Estimated by a model fitted to DFT

According to ML-estimated HSE06, the Nb_Hf-Be_i complex in monoclinic HfO2 has a binding energy of the complex formed via Nb_Hf(-1) + Be_i(-1) → Nb_Hf–Be_i(-2) of 0.25 eV.